About these data: all values are estimated by a machine-learned model of the named method and are neither calculated nor measured. Some random noise has been added.

The ML-hybrid DFT (HSE06) number for the total vacancy-dopant binding energy of the vacancy-centred Ga2Bi2V cluster in Ge (germanium) (remark: all defects neutral) is 4.3 eV.
ML-DFT (r2SCAN) dopant segregation energy (best interface site relative to the semiconductor interior, negative if the interface is preferred) for YGe on Si(110) with gallium on a host lattice site at the interface (remark: an idealized interface): -0.8 eV.
As for an In–Na defect pair (In_Si–Na_Si) in silicon, the binding energy (positive if they attract) (between neutral defects) with ML-hybrid DFT (HSE06) comes out at 1.4 eV.
The ML-hybrid DFT (HSE06) number for the pairing energy (energy released on pairing) for neutral defects of interstitial Co adjacent to interstitial O in Ge (germanium) is 0.63 eV.
When a Fe–Pt defect pair (Fe_i–Pt_i) in θ-Al2O3 is treated with ML-hybrid DFT (HSE06), the Eb for neutral defects (positive means attraction) is 2.0 eV.
Property: energy of segregation (dopant at the optimal interface site minus dopant in the semiconductor); system: a single cobalt interstitial at an interface site in the YB12 (relaxed from COD 2310102)/Si(110) stack (remark: an idealized interface); ML-DFT (r2SCAN) value: about -1.2 eV.
Going by ML-r2SCAN+rVV10, the relaxed separation energy per unit area for Ru(0001) on PbO(001) with carbon at 0.13 monolayer coverage where the two meet (remark: this method failed a lab check: a work of adhesion's change between two substrates) should be about 0.9 J/m^2.
The bulk-to-interface transfer energy (dopant energy at the best interface site minus that in the semiconductor) obtained with ML-DFT (r2SCAN) for the tin-on-Si substitution located at the Si(110)/W boundary (remark: an idealized interface) is -0.4 eV.
For sulfur on the Si sublattice at the boundary between Si(100) and a film of YIn3 (remark: an idealized interface), the dopant segregation energy expected from ML-DFT (r2SCAN) is -3.15 eV.
The ML-hybrid DFT (HSE06) value of the binding energy of the complex for neutral defects (> 0 is attractive) for the complex formed by P on the Si site and In on the Ge site (PSi–InGe) in zinc-blende SiGe (F-43m, an ordered alloy) is 1.87 eV.
ML-r2SCAN+rVV10 predicts the relaxed separation energy per unit area for the Ta(110)/AlN(11-20) interface after the addition of aluminum at a dose of 1.0e15 cm^-2 (remark: this method failed its lab check) to be about 2.5 J/m^2.
Using ML-DFT (r2SCAN), we find that the dopant segregation energy for zinc occupying one Si site at the boundary between Si(100) and a film of TaAl3 (relaxed from COD 4312726) (remark: an idealized interface) is -1.9 eV.
For substitutional arsenic on the Ge site placed at the V3Ge-on-Ge(110) interface (remark: an idealized interface), ML-DFT (r2SCAN) gives the minimum segregation energy (interface minus semiconductor interior, at the most favourable site) as -1.51 eV.
Q: What is the ML-hybrid DFT (HSE06) attachment energy (one extra neutral interstitial joining a neutral cluster, positive if bound) for the defect in germanium (Ge) made by adding the W_i defect to the dopant-decorated vacancy B4V? A: 5.11 eV.
With the ML-DFT (r2SCAN) functional, the bulk-to-interface segregation energy for the NiSi2 (fluorite type)/Si(110) interface with interstitial aluminum (remark: an idealized interface) works out to -0.90 eV.
